{"formula": "monoclinic La5Sc6W3Cl3O24", "sg": "P21/c", "case": "neutral O vacancy, in the oxygen-rich limit", "xc": "ML-r2SCAN", "defect formation energy [eV]": 5.69}
{"formula": "a-Si45B19C16H20 (at.%, density 2.253 g/cm³)", "xc": "ML-r²SCAN+rVV10", "remark": "a learned potential made the glass", "Young's modulus [GPa]": 131}
{"formula": "a-Ge10Sb27Se35S28", "xc": "an ML model of a learned potential", "density [g/cm³]": 4.29}
{"formula": "ZnGeP2(110)/CaO(100) interface", "xc": "ML-r²SCAN+rVV10", "remark": "this method failed a lab check", "work of separation [J/m²]": 0.56}
{"formula": "wurtz-kesterite Cu2ZnGeS4", "case": "300 K", "xc": "ML-r2SCAN", "isotopically pure lattice thermal conductivity [W/(m K)]": 7.8}
{"formula": "Y2AlFeSi2Pt4", "sg": "P4/nmm", "xc": "ML-r2SCAN", "energy of formation [eV/atom]": -1.07}
{"formula": "rhombohedral Ir4Se3(01-12) surface", "sg": "R-3m", "xc": "ML-r²SCAN+rVV10", "surface energy [J/m2]": 1.05}
{"formula": "orthorhombic Y2CuHfO6", "sg": "Ibca", "xc": "ML-HSE06", "predicted band gap [eV]": 3.51}
{"formula": "hexagonal Ca2CuCd2P3", "sg": "P63/mmc", "case": "In on the Cd site", "xc": "ML-r²SCAN with HSE06 band edges", "remark": "further charges may be stable", "transition level above valence band (+1/0) [eV]": 0.92}
{"formula": "rhombohedral Ba2Ni2Zn", "sg": "R-3m", "xc": "ML-r²SCAN+rVV10", "bulk modulus [GPa]": 27.9}
{"formula": "CaAg(001)/tetragonal HfO2(101)", "xc": "ML-r²SCAN+rVV10 with HSE06 band edges", "remark": "this method failed a lab check", "electron barrier [eV]": 1.43}
{"formula": "Ir7PtBe2Ga6", "sg": "P4mm", "case": "(114) surface", "xc": "ML-r2SCAN", "surface energy [J/m2]": 1.65}